Estimates only: a machine-learned model predicted what each named method would give, and no value below is a calculation or measurement. Some random noise has been added.

[estimated HSE06] The defect-pair binding energy (all species neutral, positive for attraction) for monolayer MoS2 with C at a site normally held by Mo sitting right next to Sb occupying one S site is about 2.1 eV.
For a system consisting of interstitial Pd and the P_Sb substitutional defect in adjacent positions in the zinc-blende GaSb lattice, the estimated HSE06 binding energy (drop in energy from two distant neutral defects to one neutral pair) is about 0.8 eV.
If estimated HSE06 is used for a pair of adjacent defects in bixbyite In2O3 comprising the Ru_In substitutional defect and interstitial Fe, the resulting pair binding energy (neutral charge states, negative if unbound) is 1.18 eV.
Estimated HSE06 puts the association energy (energy released on pairing, with all species neutral) for a single Mo atom replacing La immediately neighbouring the Ta_i defect in LaAlO3 at 6.2 eV.
With the estimated HSE06 functional, the defect-pair binding energy for a defect pair in Y2O3 (Ia-3) with a vacant O site next to Pd at a site normally held by Y (remark: all defects neutral) works out to about 2.7 eV.
[estimated HSE06] The binding energy (drop in energy from two distant neutral defects to one neutral pair) for Cr at a site normally held by Ge and vanadium at an interstitial site on neighbouring sites in quartz-type GeO2 is 4.2 eV.
Density functional theory with estimated HSE06 puts the defect-pair binding energy for monolayer WSe2 with the Cu_W substitutional defect sitting right next to As at a site normally held by Se (remark: all defects neutral) at 1.3 eV.
Entry for a single Cu interstitial as a nearest neighbour of the W-on-Al substitution in AlAs: estimated HSE06 pairing energy (isolated neutral defects minus neutral pair, positive if bound) = about 1.1 eV.
The association energy (energy released on pairing, with all species neutral) for the 1NN complex of Pt occupying one Zr site with B substituting for Si in zircon, ZrSiO4, according to estimated HSE06, is 1.89 eV.
